These calculated values have been blurred a little, so none is exact.

For the double donor level (2+/+) above Ev for Ti on In's site next to Zn on In's site in bixbyite In2O3 (Ia-3) (remark: the host may rearrange around Ti_In–Zn_In(+2)), the approximate HSE06 value is about -0.50 eV.
Property: transition level (2+/0) above Ev; system: H_{i}-Zr_{Y} in cubic Y2O3 (Ia-3, no. 206); approximate PBE0 value: about 3.41 eV.
Approximate HSE06 | a Cu_{Zn} center in B4 ZnO (remark: at or just beyond a band edge in HSE06) | acceptor level (0/−) above Ev | 3.12 eV
We report the approximate PBE0 acceptor level (0/−) above Ev for a W_{Hf} center in monoclinic HfO2 as about 5.11 eV.
Within approximate r²SCAN, the triple acceptor level (2−/3−) above Ev for Ga on Ge's site next to a vacancy of Ge in diamond-cubic Ge (Fd-3m) comes to about 0.50 eV.
As for V_{Y}-Al_{Y} in cubic Y2O3 (remark: the host may rearrange around Al_Y–v_Y(0); the host may rearrange around Al_Y–v_Y(-1)), the acceptor level (0/−) above Ev with approximate HSE06 comes out at 1.47 eV.
We consider Zn_{In}-C_{O} in bixbyite In2O3 (remark: C_O–Zn_In(+5) may not be converged), for which the approximate PBE0 transition level (5+/3+) above Ev is about 2.38 eV.
The entry for Si_{C}-Cl_{C} in 4H-SiC (P63mc, no. 186) records the approximate r²SCAN triple donor level (3+/2+) above Ev as about 1.56 eV.
Approximate r²SCAN predicts the donor level (+/0) above Ev for N_{O}-Ge_{Si} in low quartz (SiO2) to be 0.68 eV.
[approximate PBE0] The triple acceptor level (2−/3−) above Ev for V_{Be}-V_{Be} in wurtzite BeO (remark: v_Be–v_Be(-3) may not be converged; v_Be–v_Be can rearrange into a lower defect) is 3.3 eV.
Estimated transition level (2+/0) above Ev for C on Al's site next to Zr on Al's site in α-Al2O3 (R-3c) (remark: C_Al–Zr_Al(0) has rearranged away from the named sites) (approximate r²SCAN): 3.58 eV.
With exchange and correlation described by approximate r²SCAN, the acceptor level (0/−) above Ev for V_{O}-S_{O} in alpha-quartz SiO2 is about 6.7 eV.
At the approximate r²SCAN level, the transition level (0/2−) above Ev for O on N's site next to interstitial H in Si2N2O (Cmc21) (remark: the host may rearrange around O_N–H_i(-2)) is 4.80 eV.
The value we adopt for the approximate r²SCAN double acceptor level (−/2−) above Ev of Lu on Hf's site next to Nb on Hf's site in monoclinic HfO2 (P21/c) is 4.7 eV.
Method: approximate PBE0; property: donor level (+/0) above Ev; structure: a vacancy of B next to a vacancy of N in h-BN (P63/mmc) (remark: the host may rearrange around v_B–v_N(+1)); value: about 0.36 eV.
Checked the approximate PBE0 transition level (−/3−) above Ev for Mg_{Si}-F_{O} in α-quartz SiO2 (P3221, no. 154) (remark: F_O–Mg_Si(-3) may not be converged; at or just beyond a band edge in HSE06) and got about 8.1 eV.
The approximate PBE0 result for the donor level (+/0) above Ev of N on O's site next to N on O's site in alpha-Al2O3 (R-3c) is about 2.57 eV.
